Surrogate-model predictions

With ML-predicted r²SCAN+rVV10, we obtain for R-3m Bi3Se4(0001) on R-3m PdCoO2(0001) an interface separation energy of 2.62 J m-2.
Calculations on the MoSi2(001) (I4/mmm)/YB4(001) (P4/mbm) interface with ML-predicted r²SCAN+rVV10 yield an interface separation energy of 3.11 J m-2.
Calculations on the Pt2Te3(0001) (R-3m)/V3Ge(111) (Pm-3n) interface with ML-predicted r²SCAN+rVV10 yield an interface separation energy of 2.41 J m-2.
With ML-predicted r²SCAN+rVV10, we obtain for the LaNi2(100) (Fd-3m)/WN(0001) (P-6m2) interface an interface separation energy of 4.13 J m-2.